Formula & Space group & Theory & Remark & Predicted VBM–CBM gap [eV] \\
\hline
RbPu2F8 & C2/m & ML-r²SCAN+U & - & 0.0 \\
triclinic Dy1 I1 O4 W1 & P-1, no. 2 & ML-DFT-r2SCAN & 4f levels left out & 2.0 \\
tetragonal Ag8 Ga6 Mg16 Pb1 S32 Zn1 & P-42m, no. 111 & ML-r²SCANh & - & 1.7 \\
orthorhombic Ba8 Mg3 O24 Te4 Zn1 & I2$_{1}$2$_{1}$2$_{1}$, no. 24 & ML-r²SCAN+U & - & 3.0 \\
trigonal Ba3 K3 Nb9 O29 Sn3 Sr3 & P3m1, no. 156 & ML-DFT-r2SCAN & - & 0.0 \\
orthorhombic Cu4 Gd3 Ge4 & Immm, no. 71 & ML-DFT-r2SCAN & - & 0.0 \\
BaIrBi2 & Cmcm & ML-r²SCAN+rVV10 & - & 0.0 \\
monoclinic Ag4 In7 Mg3 & C2/m, no. 12 & ML-DFT-r2SCAN & - & 0.0 \\
Hg3GaF6 & R-3m & ML-r²SCAN+rVV10 & - & 1.9 \\
triclinic C$_{11}$H$_{8}$BrNO$_{3}$ & P-1, no. 2 & ML-DFT-r2SCAN & - & 2.6 \\
CaMg38O39 & R3c & ML-DFT-r2SCAN & - & 5.2 \\
orthorhombic Ce1 S1 Te1 & Immm, no. 71 & ML-DFT-r2SCAN & - & 0.0 \\
monoclinic Ag2 Cu19 Pd3 Sr12 & C2/m, no. 12 & ML-DFT-r2SCAN & - & 0.0 \\
AuCoNiIr3 & P-6m2 & ML-DFT-r2SCAN & - & 0.0 \\
trigonal Al1 Hf1 K1 O4 & P31c, no. 159 & ML-DFT-r2SCAN & - & 4.8 \\
trigonal P5 Sc3 Te1 Ti1 & P-3m1, no. 164 & ML-r²SCAN+rVV10 & - & 0.0 \\